The following values are all machine-learning estimates of the named functional's results, rather than calculations or measurements. Some random noise has been added.

We report the surrogate HSE06 pair binding energy (neutral charge states, negative if unbound) for the nearest-neighbour configuration of interstitial Nb and an extra Mo atom between lattice sites in zircon, ZrSiO4 as 1.6 eV.
Estimated defect-pair binding energy (all species neutral, positive for attraction) for an interstitial Pd atom adjacent to substitutional Pd on the Si site in silicon (surrogate HSE06): about 1.6 eV.
Note that the surrogate HSE06 pair binding energy (neutral charge states, negative if unbound) for the nearest-neighbour pair of Pt at an interstitial site and a single Ni atom replacing Ge in SiGe (F-43m) is 1.64 eV.
In surrogate r2SCAN, the interfacial dopant segregation energy associated with a single Ni interstitial located at the Si(110)/Cr3Si (A15) boundary (remark: an idealized interface) is about -2.1 eV.
